Estimated by a model fitted to DFT

## α-Al2O3, nearest-neighbor pair of a Ni_i interstitial and a Be atom occupying an Al site
ML-HSE06 results
stabilization energy of the pair in Be_Al(-1) + Ni_i(0) → Be_Al–Ni_i(-1): 0.57 eV

## SiC [F-43m], Cl migration by the vacancy mechanism, 3C, on C's site, paired with a vacancy of C, charge +1
ML-predicted HSE06 results
hopping barrier for long-range diffusion: 4.44 eV

## diamond cubic Si [Fd-3m], Au_Si-F_Si complex
surrogate HSE06 results
binding energy (attraction positive) for Au_Si(-1) + F_Si(+1) → Au_Si–F_Si(0): 2.33 eV

## hexagonal La2O3 [P-3m1], complex of substitutional Li on the La site and Be occupying one La site at nearest-neighbour separation
estimated HSE06 results
equilibrium binding energy at mid-gap: 0.03 eV

## HfSiO4 [I41/amd], V_Si-Cl_i complex
ML-HSE06 results
binding energy (attraction positive) for v_Si(-4) + Cl_i(+1) → v_Si–Cl_i(-3): 4.57 eV

## 2H-MoS2 [P63/mmc], Zr_Mo substitutional defect with Be on the Mo sublattice as its nearest neighbour
ML-estimated HSE06 results
binding energy (positive if they attract) (Be_Mo(0) + Zr_Mo(-2) + h⁺ → Be_Mo–Zr_Mo(-1)): 1.02 eV

## sinoite (Si2N2O), Cu interstitial adjacent to a single K atom replacing Si
ML-HSE06 results
binding energy of the neutral pair: 5.79 eV

## monoclinic HfO2, Hf on O's site next to Li on Hf's site
surrogate HSE06 results
pair binding energy at total charge +3: 5.7 eV

## w-AlN, Y on Al's site next to Zn on Al's site
estimated HSE06 results
binding energy when E_F lies at the valence band's top: 0.11 eV

## wurtzite ZnO, In_int^+3
surrogate HSE06 results
migration barrier: 1.13 eV

## β-Si3N4 [P63/m], Mn-on-Si substitution and Hf at a site normally held by Si side by side
ML-predicted HSE06 results
binding energy of the 0 complex: 0.27 eV

## α-quartz SiO2 [P3221], one K atom in an interstitial position with an interstitial K atom as its nearest neighbour
surrogate HSE06 results
binding energy for K_i(-1) + K_i(+1) → K_i–K_i(0): 2.11 eV

## beta-Ga2O3, Ba on Ga's site next to interstitial F
ML-estimated HSE06 results
binding energy (positive if they attract) (Ba_Ga(-1) + F_i(-1) → Ba_Ga–F_i(-2)): 0.48 eV

## cubic CaF2, one Sr atom in place of a host Ca atom and Na on the Ca sublattice side by side
ML-predicted HSE06 results
association energy for Na_Ca(-1) + Sr_Ca(0) → Na_Ca–Sr_Ca(-1): 0.17 eV

## Hf0.5Zr0.5O2 in hafnia's polar orthorhombic form, with Hf and Zr in alternate (001) planes, Cu in interstitial configuration, q = +2
surrogate r2SCAN results
migration barrier: 1.98 eV

## monoclinic ZrO2, nearest-neighbour pair of Ti on the Zr sublattice and Nb at a site normally held by Zr
estimated HSE06 results
complex binding energy, Nb_Zr(0) + Ti_Zr(-1) → Nb_Zr–Ti_Zr(-1): 0.07 eV

## wurtzite GaN [P63mc], Be_Ga-La_Ga pair
surrogate HSE06 results
binding energy associated with Be_Ga(-1) + La_Ga(0) → Be_Ga–La_Ga(-1): 0.36 eV

## zinc-blende BAs, complex of Cu at a B site and a V_As vacancy
ML-predicted HSE06 results
binding energy (positive if they attract) (Fermi level at the conduction band's bottom): 1.62 eV

## zinc-blende InP [F-43m], Be on the In site paired with Ni on the In site
estimated HSE06 results
binding energy (positive if they attract) (Be_In(-1) + Ni_In(-1) → Be_In–Ni_In(-2)): -0.29 eV

## 2H-WSe2 [P63/mmc], Cu on W's site next to O on Se's site
ML-estimated HSE06 results
energy released by the reaction Cu_W(-1) + O_Se(0) → Cu_W–O_Se(-1): 0.36 eV

## SnO [P4/nmm], Mn in interstitial configuration in charge state +2, tetragonal
surrogate HSE06 results
migration barrier: 0.64 eV

## diamond, 1NN complex of substitutional Ge on the C site with Ba substituting for C
ML-HSE06 results
defect-pair binding energy for Ba_C(0) + Ge_C(0) → Ba_C–Ge_C(0): 1.91 eV

## MgO [Fm-3m], nearest-neighbour configuration of In substituting for Mg and interstitial Be
surrogate HSE06 results
energy gain upon In_Mg(0) + Be_i(0) + e⁻ → In_Mg–Be_i(-1): 0.76 eV

## diamond-cubic Ge [Fd-3m], first-neighbour pair formed by the As_Ge substitutional defect and an extra Li atom between lattice sites
ML-predicted HSE06 results
remark: shallow levels aren't counted
ε(+2/0) above the valence band maximum: 0.56 eV

## SiGe, ordered as zinc blende (the real alloy is random), As_Si-Ni_i pair
ML-estimated HSE06 results
binding energy evaluated at mid-gap: 0.01 eV

## zircon-type ZrSiO4, complex of P at a site normally held by O and Ni substituting for Si at nearest-neighbour separation
ML-estimated HSE06 results
binding energy (positive if they attract) (Ni_Si(-1) + P_O(0) → Ni_Si–P_O(-1)): 2.28 eV

## crystalline InGaZnO4, with Ga and Zn ordered in rows, Zr substituting for Ga beside a Nb_Zn substitution
ML-HSE06 results
binding energy of the neutral pair: -0.1 eV

## BN [F-43m], +3 state of the La interstitial, zinc-blende
ML-r2SCAN results
long-range migration barrier: 2.97 eV

## GaP [F-43m], As interstitial carrying total charge +1, zinc-blende
ML-r2SCAN results
migration barrier: 0.72 eV